Q: What does ML-r2SCAN+rVV10 give for Sb$_{46}$Zr$_{45}$P$_9$ glass (remark: a learned potential made the glass)?
A: The Young's modulus E is 73 GPa.

Task: estimate the ML-HSE result for BaPdF$_4$ (space group I4/mcm, no. 140).
Answer: E$_f$ -2.73 eV atom⁻¹

Task: estimate the ML-r²SCAN result for S dissolved in Cu at 500 K.
Answer: ΔG$_{seg}$ at grain boundaries -1.00 eV

Task: estimate the ML-r2SCAN with hybrid band edges result for amorphous Ta0.9Sc0.1O2.4 on 4H-SiC (remark: a learned potential made the glass; this method failed a lab check).
Answer: CBO (barrier for electrons) 0.37 eV

Task: estimate the ML-HSE06 + SOC result for the In$_x$Ga$_{1-x}$As (x = 0.8125)/In$_x$Al$_{1-x}$As (x = 0.5625) heterojunction, strained to InAs (110) (remark: this method failed a lab check).
Answer: CBO (In$_{0.5625}$Al$_{0.4375}$As − In$_{0.8125}$Ga$_{0.1875}$As) 0.45 eV

Q: What does ML-r²SCAN give for the (112) Nb$_9$Si$_3$Ni$_8$Ge$_2$ surface (space group I4/mcm, no. 140)?
A: The γ$_{surf}$ is 2.48 J/m^2.

Q: What does ML-r²SCAN give for La$_{0.51}$Al$_{0.34}$Zr$_{0.15}$O$_{0.63}$N$_{0.63}$ glass (remark: a learned potential made the glass)?
A: The static k value is 23.1.

Task: estimate the ML-r²SCAN result for Sr$_2$MgIn$_2$N$_4$ (space group P4/mmm, no. 123).
Answer: bulk modulus B$_0$ 91 GPa

Task: estimate the ML-r²SCAN result for Rb$_2$GeF$_6$ (rubidium hexafluorogermanate) (space group Immm, no. 71) (absolute temperature 300 K).
Answer: κ$_L$ (isotopically pure) 0.83 W/(m·K)

Task: estimate the ML-r2SCAN+rVV10 result for Bi(0001) on ZrO2-ended BaZrO3(001) (cubic perovskite structure) (remark: this method failed a lab check).
Answer: ideal work of separation 0.40 J/m^2

Task: estimate the ML-r²SCAN result for GaSnNbO$_6$ (space group I-4, no. 82).
Answer: electronic dielectric constant 4.83

Q: What does ML-r2SCAN with HSE06's shift give for Se$_{45}$In$_{31}$Te$_{24}$ glass (remark: a learned potential made the glass; this method failed a lab check)?
A: The predicted Tauc band gap is 1.04 eV.

Task: estimate the ML-r2SCAN+rVV10 result for the (112) ReFe$_3$ surface (space group Immm, no. 71).
Answer: γ$_{surf}$ 3.02 J/m^2

Q: What does ML-r²SCAN give for BaMg$_{17}$Al$_{16}$Rh (space group C2/m, no. 12)?
A: The plasma frequency is 3.64 eV.

Task: estimate the ML-r2SCAN+U result for AgFeP2O7 (space group P21/c) (at 300 K).
Answer: κ$_L$ (isotopically pure) 1.54 W/(m·K)

Task: estimate the ML-HSE result for Be$_4$Ni$_3$Al$_5$O$_{16}$ (space group P1, no. 1).
Answer: electronic dielectric constant 4.28

Q: What does ML-r²SCAN give for glassy Co$_{72}$Nb$_{22}$B$_6$ (remark: a learned potential made the glass)?
A: The energy of formation from the elements is 0.05 eV atom⁻¹.

Q: What does ML-r²SCAN give for La3Bi3IrO12 (space group Pbcm)?
A: The bulk modulus B$_0$ is 112 GPa.

Q: What does ML-r²SCAN give for a Sc$_3$Nb gate electrode on SiO$_2$ (remark: a learned potential made the glass)?
A: The unrelaxed work of separation is 3.86 J/m^2.

Q: What does ML-r²SCAN give for La$_2$O$_3$-SiO$_2$-ZrO$_2$-B$_2$O$_3$ glass (molar ratio 28.9:43.4:25:2.6) (remark: a learned potential made the glass)?
A: The static k value is 16.5.

Task: estimate the ML-HSE result for the (10-10) ThSnCl$_6$ surface (space group P-31c, no. 163) (from the bulk band edges).
Answer: VBM depth below vacuum 7.20 eV

Task: estimate the ML-r²SCAN result for AlGaN$_2$(0001) with a Ti$_2$Pd$_3$ overlayer.
Answer: interface energy 0.61 J/m^2

Task: estimate the ML-r²SCAN result for the (111) CrMn$_2$FeN surface (space group P4/mmm, no. 123).
Answer: vacuum work function 4.65 eV

Task: estimate the ML-r2SCAN with HSE06 band edges result for C on O's site in BaO (space group Fm-3m) (remark: further charges may be stable).
Answer: acceptor ionization energy (0/-) 2.71 eV

Task: estimate the ML-r²SCAN result for Ti$_5$In$_4$C$_4$ (space group C2/m, no. 12).
Answer: G-modulus 67 GPa

Q: What does ML-r²SCAN give for NaH (sodium hydride) (space group Fm-3m, no. 225) (absolute temperature 300 K)?
A: The κ$_L$ (isotopically pure) is 15.4 W/(m·K).

Q: What does an ML model of a dielectric-dependent hybrid + SOC give for the PbZrO$_3$/BaHf$_x$Sn$_{1-x}$O$_3$ (x = 0.75) heterojunction, strained to Ba$_{0.5}$Sr$_{0.5}$HfO$_3$ (001) (remark: this method failed a lab check)?
A: The VBO (PbZrO$_3$ − BaHf$_{0.75}$Sn$_{0.25}$O$_3$) is 1.17 eV.

Task: estimate the ML-HSE result for C24H26N4S2 (space group P-1).
Answer: predicted bandgap 3.33 eV

Q: What does ML-r²SCAN give for glassy Co$_{55}$Ti$_{25}$P$_{20}$ (remark: a learned potential made the glass)?
A: The energy of formation from the elements is -0.43 eV atom⁻¹.

Q: What does ML-r2SCAN+rVV10 give for amorphous In49As41Zn10 oxide (remark: a learned potential made the glass)?
A: The energy of formation from the elements is -1.77 eV atom⁻¹.

Task: estimate the ML-r2SCAN+rVV10 with HSE06 band edges result for 1L-GaTe supported on Ir(100) (remark: this method failed a lab check).
Answer: electron injection barrier 0.92 eV

Q: What does ML-r²SCAN give for Sc$_3$CO$_2$ (space group Fddd, no. 70)?
A: The predicted bandgap is 0.00 eV.